Machine-learning estimates, not calculations

ML-predicted r2SCAN+rVV10 predicts that Pnma Ir3Si4(100) on Pm-3m ThRh3(100) has an interfacial work of separation of 5.44 J/m².
ML-predicted r2SCAN+rVV10 predicts that Pm-3m ThRh3(110) on P63/mmc Mg(10-11) has an interfacial work of separation of 3.58 J/m².
ML-predicted r2SCAN+rVV10 gives a film of ThRh3(110) on Y2Ti2O7(110) (remark: this method failed a lab check: work of separation) an interfacial work of separation of 1.54 J/m².
ML-predicted r2SCAN+rVV10 gives a film of MoC(11-20) on YCuS2(100) (remark: this method failed a lab check: work of separation) an interfacial work of separation of 1.56 J/m².
ML-predicted r2SCAN+rVV10 predicts that a film of TmTl(100) on rhombohedral Al2O3(11-23) (remark: this method failed a lab check: work of separation) has an interfacial work of separation of 2.61 J/m².
ML-predicted r2SCAN+rVV10 gives a film of TbN(100) on BaBr2(100) an interfacial work of separation of 0.43 J/m².
ML-predicted r2SCAN+rVV10 gives a film of hexagonal BN(0001) on CsF(100) an interfacial work of separation of 0.22 J/m².
ML-predicted r2SCAN+rVV10 gives a film of NdPt2(100) on Dy(10-10) an interfacial work of separation of 3.42 J/m².
ML-predicted r2SCAN+rVV10 gives a film of hexagonal MoTe2(0001) on NaScO2(10-14) an interfacial work of separation of 0.36 J/m².
ML-predicted r2SCAN+rVV10 gives an Al(001) coating on TiN(110) (rock salt structure) (remark: this method has passed no lab check, and failed one on pairs that react) an interfacial work of separation of 2.72 J/m².
ML-predicted r2SCAN+rVV10 gives a film of cubic GeTe(110) on Ge3N4(10-10) an interfacial work of separation of 1.8 J/m².
ML-predicted r2SCAN+rVV10 gives a film of PdGa(100) on SrZnF4(001) (remark: this method failed a lab check: work of separation) an interfacial work of separation of 0.5 J/m².
ML-predicted r2SCAN+rVV10 predicts that a film of BaMg2As2(0001) on CsPbCl3(100) has an interfacial work of separation of 0.74 J/m².
ML-predicted r2SCAN+rVV10 predicts that a La(111) coating on Zr-terminated SrZrO3(010) (orthorhombic perovskite structure) (remark: this method failed a lab check: a work of adhesion's change between two substrates) has an interfacial work of separation of 1.85 J/m².
ML-predicted r2SCAN+rVV10 gives a film of Ir2Si(010) on Cu2HgGeS4(110) (remark: this method failed a lab check: work of separation) an interfacial work of separation of 1.8 J/m².
ML-predicted r2SCAN+rVV10 gives R-3m KErTe2(10-14) on Pmn21 Ag3PSe4(010) an interfacial work of separation of 0.4 J/m².
ML-predicted r2SCAN+rVV10 gives Pnnm CrB4(001) on Fm-3m Pd(111) an interfacial work of separation of 4.49 J/m².
ML-predicted r2SCAN+rVV10 gives a film of MnAs(10-10) on WO3(001) (remark: this method failed a lab check: work of separation) an interfacial work of separation of 0.77 J/m².
ML-predicted r2SCAN+rVV10 gives a film of Sr(0001) on ThCl4(100) (remark: this method failed a lab check: work of separation) an interfacial work of separation of 0.59 J/m².
ML-predicted r2SCAN+rVV10 predicts that a film of CrO2(100) on Cu2HgSiTe4(110) (remark: this method failed a lab check: work of separation) has an interfacial work of separation of 0.99 J/m².
ML-predicted r2SCAN+rVV10 gives a film of SrMg(110) on Sr3GeO(100) (remark: this method failed a lab check: work of separation) an interfacial work of separation of 0.73 J/m².
ML-predicted r2SCAN+rVV10 predicts that a film of In4Te3(010) on GaSb(110) has an interfacial work of separation of 0.47 J/m².
ML-predicted r2SCAN+rVV10 gives Pm-3m HoHg(100) on Fd-3m MgSc2S4(100) (remark: this method failed a lab check: work of separation) an interfacial work of separation of 2.15 J/m².
ML-predicted r2SCAN+rVV10 predicts that a film of CdAs2(100) on SrSi6N8(010) has an interfacial work of separation of 1.19 J/m².